Approximate values from a learned model for real and hypothetical materials:

We ran ML-r²SCAN on ZnIrNiY₂ [#44] and found that its Debye sound velocity v_D is 2.35 km s⁻¹.